Learned estimates of DFT results for materials that may not exist (not simulated directly).

When LaAu3S3 (space group Fddd, #70) is calculated with ML-hybrid DFT (HSE06), the high-frequency dielectric constant is 7.25.

When the Ba0.5Ca0.5Hf0.25Sn0.75O3/BaGeO3 heterojunction, (001) orientation, at the in-plane lattice constant of SrTiO3 is calculated with an ML model of a dielectric-dependent hybrid + spin-orbit coupling (remark: this method failed a lab check), the valence band offset Ev(Ba0.5Ca0.5Hf0.25Sn0.75O3) − Ev(BaGeO3) is -0.78 eV.

We ran ML-DFT (r2SCAN) on the (100) surface of BaCaPdTiO6 (space group F-43m) and found that its valence band maximum below the vacuum level is 4.73 eV.

When a MgGa2HfN4(230) slab (space group Pmn21, #31) is calculated with ML-r²SCAN+rVV10, the surface formation energy is 1.89 J/m2.